ML-r2SCAN+rVV10 predicts that SrAgP(0001) [P6₃/mmc] covered by RuTe₂(111) [Pa-3] (remark: this method failed a lab check) has a work of separation of 1.2 J/m^2. ML-r2SCAN+rVV10 gives CaO(100) [Fm-3m] covered by V₅Si₃(110) [I4/mcm] (remark: this method failed a lab check) a work of separation of 1.4 J/m^2. ML-r2SCAN+rVV10 predicts that Imm2 Cu2SnTe3(010) on F-43m LuNiSb(110) (remark: this method failed a lab check) has a work of separation of 1.6 J/m^2. ML-r2SCAN+rVV10 gives Pd₃B(110) [Pnma] covered by Dy(10-11) [P6₃/mmc] (remark: this method failed a lab check) a work of separation of 4.0 J/m^2. ML-r2SCAN+rVV10 gives MoN(10-11) [P6₃mc] covered by HfSiS(001) [P4/nmm], lattice match 3 (remark: this method failed a lab check) a work of separation of 1.6 J/m^2. ML-r2SCAN+rVV10 gives TiS₃(10-1) [P2₁/m] covered by Ti₅Si₄(001) [P4₁2₁2] (remark: this method failed a lab check) a work of separation of 2.9 J/m^2. ML-r2SCAN+rVV10 gives F-43m TiPtGe(110) on F-43m BeSe(110), fit 2 (remark: this method failed a lab check) a work of separation of 1.2 J/m^2. ML-r2SCAN+rVV10 gives InPO₄(011) [Cmcm] covered by LiZnP(110) [F-43m], lattice match 2 (remark: this method failed a lab check) a work of separation of 1.2 J/m^2. ML-r2SCAN+rVV10 predicts that Fm-3m SrF2(110) on Fd-3m Si(100) (remark: this method failed a lab check) has a work of separation of 0.7 J/m^2. ML-r2SCAN+rVV10 gives TaAs₂(20-1) [C2/m] covered by GaP(100) [F-43m] (remark: this method failed a lab check) a work of separation of 1.7 J/m^2. ML-r2SCAN+rVV10 gives MoS₂(0001) [R3m] covered by CdTe(110) [F-43m] (remark: this method failed a lab check) a work of separation of 0.2 J/m^2. ML-r2SCAN+rVV10 gives NiSi(001) [Pnma] covered by Ag(111) [Fm-3m] (remark: this method failed a lab check) a work of separation of 2.3 J/m^2. ML-r2SCAN+rVV10 gives Zr(0001) [P6₃/mmc] covered by ScS(100) [Fm-3m], lattice match 3 (remark: this method failed a lab check) a work of separation of 2.1 J/m^2. ML-r2SCAN+rVV10 gives Pnma SrGd2O4(001) on Pm-3m CsPbBr3(100) (remark: this method failed a lab check) a work of separation of 0.8 J/m^2. ML-r2SCAN+rVV10 gives HgCdTe₂(100) [P-4m2] [zincblende (110)] covered by RuO₂(100) [P4₂/mnm] (remark: this method failed a lab check) a work of separation of 0.7 J/m^2. ML-r2SCAN+rVV10 gives Fm-3m MgO(100) on C2/c Ta2O5(100) (remark: this method failed a lab check) a work of separation of 1.6 J/m^2.